Estimated by a model fitted to DFT

Within ML-estimated r2SCAN, the interstitial Pd atom [+1] in La2O3 (space group P-3m1) (hexagonal) is found to have a migration enthalpy of 0.78 eV. F occupying one O site directly beside Li at an interstitial site in θ-Al2O3 was studied in ML-estimated HSE06, where its association energy for F_O(-1) + Li_i(+1) → F_O–Li_i(0) equals 1.44 eV. A pair made of gallium-site tungsten and vanadium at an interstitial site in β-Ga2O3 was studied in estimated DFT-HSE06, where its complex binding energy for neutral pair from neutral constituents (positive if bound) equals 0.79 eV. Within estimated HSE06, indium in place of one zirconium atom next to substitutional strontium on the zirconium sublattice in monoclinic ZrO2 (space group P21/c) is found to have a complex binding energy for total charge -1 of 0.7 eV. Within ML-predicted HSE06, Cu at a site normally held by Al with the Si_Al substitutional defect as its nearest neighbour in rhombohedral LaAlO3 (remark: shallow levels aren't counted) is found to have a +2/+1 level, VBM-referenced of 0.25 eV. The I_N-Sn_B pair in bulk hexagonal BN was studied in ML-HSE06 (remark: shallow levels aren't counted), where its transition level above valence band (+1/0) equals 4.61 eV. A pair made of antisite Si on the C sublattice and an interstitial vanadium atom in 4H-SiC (space group No. 186) was studied in ML-estimated DFT-HSE06, where its pair binding energy (positive if bound) for EF at the CBM equals 0.52 eV. Barium in place of one hafnium atom paired with strontium in place of one hafnium atom in monoclinic HfO2 (space group P21/c) was studied in surrogate HSE06, where its equilibrium binding energy at the host's own trapped hole's level equals 0.34 eV. The Au-on-Si substitution next to Pd occupying one Si site in silicon was studied in estimated HSE06 (remark: shallow levels aren't counted), where its ε(+1/0) above the valence band maximum equals 0.33 eV. Within ML-HSE06, the first-neighbour pair formed by Te occupying one O site and the B_Si substitutional defect in α-quartz SiO2 (remark: shallow levels aren't counted) is found to have a transition level below conduction band (0/-1) of 3.82 eV. A carbon atom occupying an arsenic site next to a nitrogen atom at an interstitial site in CuAu-I ordered InGaAs2 (an ordered alloy) was studied in ML-HSE06, where its binding energy for all-neutral constituents equals 1.54 eV. Si on Mo's site next to Zr on Mo's site in 2H-MoS2 (space group P63/mmc) was studied in ML-HSE06, where its binding energy when E_F lies at the conduction band's bottom equals -1.15 eV.